Within ML-r2SCAN+rVV10 with HSE06 band edges, a N substitutional on Se (N<sub>Se</sub>) in ordered CdSe<sub>0.25</sub>S<sub>0.75</sub> in R3m (remark: further charges may be stable) is found to have a transition level above valence band (0/-1) of 0.39 eV.
amorphous Hf40Zr31Nb16Sr13 oxide was studied in ML-r2SCAN+rVV10 (remark: a learned potential made the glass), where its Young's modulus equals 116 GPa.
Within ML-HSE06 + SOC, the interface of InGaN (12.5% In) with In<sub>0.1875</sub>Al<sub>0.625</sub>Ga<sub>0.1875</sub>N, pseudomorphic on In<sub>0.125</sub>Al<sub>0.875</sub>N(0001) (remark: this method failed a lab check) is found to have an electron barrier from the first layer into the second of 0.52 eV.
Within an ML model of a dielectric-dependent hybrid + SOC, the interface of LaGa<sub>0.25</sub>Y<sub>0.75</sub>O<sub>3</sub> with PbZrO<sub>3</sub>, pseudomorphic on KTa<sub>0.5</sub>Nb<sub>0.5</sub>O<sub>3</sub>(001) (remark: this method failed a lab check) is found to have a hole barrier from the first layer into the second of -0.76 eV.
Within an ML model of a learned potential, amorphous Al65Si35 oxynitride with 6% N is found to have a density of 2.70 g/cm³.
Within ML-r2SCAN with HSE06's shift, amorphous Ti82Y18 oxide (remark: a learned potential made the glass; this method failed a lab check) is found to have an estimated Tauc gap of 4.11 eV.
Within ML-r2SCAN meta-GGA, the Li<sub>2</sub>Zr<sub>3</sub>Cu<sub>3</sub> (11-20) surface in P6<sub>3</sub>/mcm is found to have a work function of 3.45 eV.
monolayer arsenene supported on Ag (111) was studied in ML-r2SCAN+rVV10, where its unrelaxed work of separation equals 0.83 J/m².